Estimates from a network trained on simulations for known or invented materials (not simulated directly).

ML-r2SCAN run on CPdPa2O7 in #81 finished: shear modulus = 51 GPa
ML-r²SCAN+rVV10 run on Y3Te3S in #214 finished: shear modulus = 31.1 GPa
ML-r2SCAN run on Ba4Hf3S10 in #139 finished: shear modulus = 38.0 GPa
ML-r2SCAN run on Ca14Y6Sc4Pb9 in #38 finished: shear modulus = 29.2 GPa
ML-r2SCAN run on Al3Zn3Cu2Ni in #129 finished: shear modulus = 52 GPa
ML-r2SCAN run on Li14Rh3Pd2H11 in I4mm finished: shear modulus = 34.9 GPa
ML-r2SCAN run on Na3P in P63/mmc finished: shear modulus = 17.3 GPa
ML-r2SCAN run on Mn4GaCuHgSe9 in #1 finished: shear modulus = 13.5 GPa
ML-r²SCAN+rVV10 run on SrYO(BO3) in #155 finished: shear modulus = 34.8 GPa
ML-r²SCAN+rVV10 run on Rb2Ge3Sb2Se3S13 in #194 finished: shear modulus = 8.9 GPa
ML-r2SCAN run on LaYSi8Sn6 in Pmn21 finished: shear modulus = 39.9 GPa
ML-r2SCAN run on Mg2Zr2MnAgAu2 in #115 finished: shear modulus = 38.3 GPa